Estimated by a model fitted to DFT

With estimated r2SCAN+rVV10, we obtain for orthorhombic CaTi2O4(001) grown on delafossite CuCrO2(11-20) (remark: this method failed a lab check: work of separation) a work of separation per unit area of 2.6 J m⁻².
With estimated r2SCAN+rVV10, we obtain for Fm-3m DyH2(110) on Fd-3m YNi2(111) a work of separation per unit area of 2.2 J m⁻².
With estimated r2SCAN+rVV10, we obtain for tetragonal Sn(110) grown on orthorhombic BaZnOS(001) (remark: this method failed a lab check: work of separation) a work of separation per unit area of 0.5 J m⁻².
With estimated r2SCAN+rVV10, we obtain for fcc Co(110) grown on rhombohedral RbSmSe2(10-14) (remark: this method failed a lab check: work of separation) a work of separation per unit area of 1.4 J m⁻².
Calculations on L12 ScRh3(100) grown on hexagonal Ti2AlC(0001) with estimated r2SCAN+rVV10 yield a work of separation per unit area of 6 J m⁻².
Calculations on fcc Au(100) grown on trigonal SrZn2As2(10-11) with estimated r2SCAN+rVV10 (remark: this method failed a lab check: work of separation) yield a work of separation per unit area of 1.3 J m⁻².
Calculations on cubic FeNi3(111) grown on cubic PbS(110) with estimated r2SCAN+rVV10 (remark: this method failed a lab check: work of separation) yield a work of separation per unit area of 1.7 J m⁻².
With estimated r2SCAN+rVV10, we obtain for tetragonal YSi2(101) grown on tetragonal PtS(110) (remark: this method failed a lab check: work of separation) a work of separation per unit area of 2.6 J m⁻².
With estimated r2SCAN+rVV10, we obtain for antifluorite Ir2P(110) grown on chalcopyrite MgGeP2(100) (remark: this method failed a lab check: work of separation) a work of separation per unit area of 2.5 J m⁻².
With estimated r2SCAN+rVV10, we obtain for tetragonal ZrH2(101) grown on rhombohedral CsGeI3(11-20) (remark: this method failed a lab check: work of separation) a work of separation per unit area of 0.5 J m⁻².
Calculations on bcc Li(110) grown on anti-bixbyite Mg3P2(110) with estimated r2SCAN+rVV10 (remark: this method failed a lab check: work of separation) yield a work of separation per unit area of 1.2 J m⁻².
Calculations on cubic CsF(100) grown on cubic CoAl2O4(100) with estimated r2SCAN+rVV10 yield a work of separation per unit area of 1 J m⁻².
With estimated r2SCAN+rVV10, we obtain for Na(110) on KBr(110) (rock salt structure) (remark: this method failed a lab check: a work of adhesion's change between two substrates) an interface separation energy of 0.2 J m⁻².
Calculations on hexagonal La(0001) grown on rhombohedral MgAl2Se4(0001) with estimated r2SCAN+rVV10 (remark: this method failed a lab check: work of separation) yield a work of separation per unit area of 0.8 J m⁻².
With estimated r2SCAN+rVV10, we obtain for Pm-3m LaPd3(111) on P-3m1 Er2O2Se(0001) (remark: this method failed a lab check: work of separation) a work of separation per unit area of 1.2 J m⁻².
With estimated r2SCAN+rVV10, we obtain for cubic BaMoO3(111) grown on cubic V3Sb(100) a work of separation per unit area of 3 J m⁻².
Calculations on tetragonal CuBSe2(101) grown on ferroelectric orthorhombic ZrO2(210) with estimated r2SCAN+rVV10 yield a work of separation per unit area of 1.1 J m⁻².
With estimated r2SCAN+rVV10, we obtain for fcc Pd(100) grown on cubic Ag3PO4(100) (remark: this method failed a lab check: work of separation) a work of separation per unit area of 1.9 J m⁻².
With estimated r2SCAN+rVV10, we obtain for P-31m Ta2N(10-10) on Fd-3m YIr2(110) a work of separation per unit area of 4.3 J m⁻².
Calculations on rhombohedral MoB2-type MoB2(10−14) with an Al3Sc(111) overlayer with estimated r2SCAN+rVV10 (remark: this method has passed no lab check, and failed one on pairs that react) yield an interface separation energy of 3.1 J m⁻².
Calculations on cubic MgTe2(100) grown on ferroelectric orthorhombic ZrO2(100) with estimated r2SCAN+rVV10 yield a work of separation per unit area of 0.8 J m⁻².
With estimated r2SCAN+rVV10, we obtain for cubic V3Si(110) grown on cubic MgAu(110) a work of separation per unit area of 2.9 J m⁻².
With estimated r2SCAN+rVV10, we obtain for rock salt-type ZrN(001) with a Ca(111) overlayer (remark: this method has passed no lab check, and failed one on pairs that react) an interface separation energy of 1.4 J m⁻².
Calculations on hexagonal MgB2(10-11) grown on cubic V3Sb(110) with estimated r2SCAN+rVV10 yield a work of separation per unit area of 4.4 J m⁻².